formula & symmetry & theory & compression modulus [GPa] \\
\hline
RbAs$_4$S$_{10}$ & #166 & ML-r2SCAN & 16.2 \\